Machine-learning estimates, not calculations

According to ML-predicted HSE06, the 1NN complex of one Ti atom in place of a host Zr atom with Ta on the Zr sublattice in monoclinic ZrO2 (remark: shallow levels aren't counted) has a location of ε(-1/-2) above the valence band edge of 5.14 eV.

At the estimated r2SCAN level, Pt on interstitial sites with charge +1 in zinc-blende GaP shows a rate-limiting migration barrier of 0.53 eV.

At the ML-HSE06 level, scandium substituting for aluminum paired with an iron atom at an interstitial site in alpha-Al2O3 [R-3c] shows a neutral binding energy of 0.55 eV.

At the ML-estimated r2SCAN level, the +1 state of the interstitial Ru atom in monoclinic HfO2 shows a long-range migration barrier of 3.1 eV.

At the estimated HSE06 level, the Ga_Si-Na_Si complex in β-Si3N4 [P63/m] shows a binding energy for Ga_Si(0) + Na_Si(0) → Ga_Si–Na_Si(0) of 0.84 eV.

According to estimated HSE06, the Fe_Al-N_i complex in wurtzite AlN has a binding energy (positive if they attract) (Fe_Al(0) + N_i(+2) → Fe_Al–N_i(+2)) of 0.62 eV.

According to ML-HSE06, Cl occupying one O site paired with a single Li interstitial at nearest-neighbour distance in beta-Ga2O3 [C2/m] has a complex binding energy for total charge +2 of -0.35 eV.

According to ML-predicted HSE06, a complex of Ti at a site normally held by Zr and the Sc_Hf substitutional defect at nearest-neighbour separation in HfZrO4 [Pc] (an ordered alloy) has a binding energy (positive if they attract) (Fermi level at the conduction band's bottom) of -0.27 eV.